Learned estimates of DFT results for known or invented materials:

According to ML-HSE06, Gd3ReO8 in R3m, #160 has an estimated E_gap of 2.70 eV.
According to ML-r2SCAN, the MnW/HfO2 interface (remark: a learned potential made the glass) has a work of adhesion W_ad for rigid separation of 3.03 J m-2.
At the ML-r2SCAN level, FeNi15Pd4 in P4/mmm, #123 shows an intraband plasma frequency of 5.80 eV.
According to ML-r2SCAN+rVV10, the (01-1) Rb2Nd3TlSe2S4 surface in P-1, #2 (from the bulk band edges) (remark: 4f levels left out) has a VBM depth below vacuum of 4.59 eV.